Output of a DFT surrogate for known or invented materials.

Zr3B2 (P4/mbm) by ML-DFT (r2SCAN) => formation energy from the elements -0.5 eV per atom
InNa7P8O28 (C2) by ML-r2SCAN+U => formation energy from the elements -2.3 eV per atom
Ag6TaNb5O18 (Pm) by ML-DFT (r2SCAN) => formation energy from the elements -2.1 eV per atom
HfMg3GaBO8 (C2/m) by ML-r2SCAN+rVV10 => formation energy from the elements -3.0 eV per atom
Ge3SiO (P3) by ML-DFT (r2SCAN) => formation energy from the elements -0.6 eV per atom
Be6Re9AgRh8 (Fm-3m) by ML-DFT (r2SCAN) => formation energy from the elements -0.2 eV per atom
Sr3Hf2Al6 (Cmc21) by ML-DFT (r2SCAN) => formation energy from the elements -0.2 eV per atom
Zr2Pd2InBi (I-42d) by ML-DFT (r2SCAN) => formation energy from the elements -0.7 eV per atom